Surrogate-model predictions

surrogate HSE06 predicts that the complex formed by a Hf-on-Ga substitution and a Li interstitial defect (Hf(Ga)–Liᵢ) in beta-gallium sesquioxide has an association energy (positive means attraction) for neutral pair from neutral constituents of -0.39 eV.

ML-estimated HSE06 gives the complex formed by a Mg-on-C substitution and a Be interstitial defect (Mg(C)–Beᵢ) in 4H-carborundum an association energy (positive means attraction) for neutral pair from neutral constituents of 4.2 eV.

ML-estimated HSE06 gives the complex formed by a Ge-on-Y substitution and a Sn-on-Y substitution (GeY–SnY) in C-type yttrium sesquioxide an association energy (positive means attraction) for neutral pair from neutral constituents of 2.02 eV.

estimated HSE06 gives the complex formed by a Mg-on-Hf substitution and interstitial O (Mg(Hf)–Oᵢ) in ferroelectric orthorhombic hafnium(IV) oxide an association energy (positive means attraction) for neutral pair from neutral constituents of 1.59 eV.

ML-estimated HSE06 predicts that the complex formed by a Mg-on-Ge substitution and a Ge vacancy (MgGe–VGe) in zinc blende SiGe (ordered arrangement of the alloy atoms) has an association energy (positive means attraction) for Fermi energy at the conduction band edge of -0.06 eV.

ML-HSE06 gives the complex formed by an In-on-La substitution and a H interstitial defect (In(La)–Hᵢ) in A-type lanthanum sesquioxide an association energy (positive means attraction) for In(La) (q = -2) + Hᵢ (q = -1) ⇌ (In(La)-Hᵢ) (q = -3) of 0.02 eV.

estimated HSE06 predicts that the complex formed by a Zn-on-Hf substitution and a Hf vacancy (ZnHf–VHf) in zircon-type hafnium(IV) silicate has an association energy (positive means attraction) for neutral pair from neutral constituents of 1.32 eV.

ML-HSE06 gives Ga on B's site next to interstitial H in BN in F-43m an association energy (positive means attraction) for Ga(B) (q = 0) + Hᵢ (q = -1) ⇌ (Ga(B)-Hᵢ) (q = -1) of 0.63 eV.

surrogate HSE06 gives the complex formed by a Sb-on-Si substitution and a Ta-on-Si substitution (SbSi–TaSi) in beta-trisilicon tetranitride an association energy (positive means attraction) for Sb(Si) (q = -3) + Ta(Si) (q = -1) ⇌ (Sb(Si)-Ta(Si)) (q = -4) of 0.32 eV.

ML-predicted HSE06 predicts that the complex formed by a Ba-on-Mo substitution and a C-on-S substitution (BaMo–CS) in 2H-moly disulfide has an association energy (positive means attraction) for Fermi energy at mid-gap of 1.12 eV.

estimated HSE06 predicts that the complex formed by a Si-on-Zn substitution and a Ta-on-Zn substitution (SiZn–TaZn) in wurtzite zinc monoxide in P6₃mc has an association energy (positive means attraction) for Si(Zn) (q = +2) + Ta(Zn) (q = +1) ⇌ (Si(Zn)-Ta(Zn)) (q = +3) of -0.96 eV.

ML-HSE06 predicts that the complex formed by a Sc-on-Al substitution and a Cr interstitial defect (Sc(Al)–Crᵢ) in wurtzite aluminium nitride in P6₃mc has an association energy (positive means attraction) for Fermi energy at the conduction band edge of 0.8 eV.

ML-estimated HSE06 predicts that Bi on Si's site next to interstitial Cu in diamond cubic Si in Fd-3m has an association energy (positive means attraction) for Bi(Si) (q = +1) + Cuᵢ (q = 0) ⇌ (Bi(Si)-Cuᵢ) (q = +1) of 0.02 eV.

surrogate HSE06 gives As on Ga's site next to Mn on Ga's site in wurtzite GaN in P63mc an association energy (positive means attraction) for As(Ga) (q = +1) + Mn(Ga) (q = -1) ⇌ (As(Ga)-Mn(Ga)) (q = 0) of 0.8 eV.

estimated HSE06 gives the complex formed by a Mg-on-La substitution and a Na interstitial defect (Mg(La)–Naᵢ) in rhombohedral perovskite lanthanum aluminium oxide an association energy (positive means attraction) for Fermi energy at mid-gap of 0.63 eV.

estimated HSE06 predicts that the complex formed by a Cl-on-As substitution and a Be interstitial defect (Cl(As)–Beᵢ) in zinc blende gallium monoarsenide has an association energy (positive means attraction) for Cl(As) (q = 0) + Beᵢ (q = 0) ⇌ (Cl(As)-Beᵢ) (q = 0) of 0.9 eV.